ML-HSE06, on the structure from r²SCAN+U predicts that Co$_4$Mn$_9$O$_{26}$ (P321, #150) has an electronic dielectric constant of 6.73.